Learned estimates of DFT results for materials that may not exist (not first-principles results).

[ML-r2SCAN meta-GGA] Ge2SiS6 in Ccce: electronic contribution to the dielectric constant from r2SCAN = 5.24
[ML-r2SCAN meta-GGA] Sr2InRuO6 in No. 148, evaluated at temperature T = 300 K: monoisotopic lattice thermal conductivity = 2.27 W m-1 K-1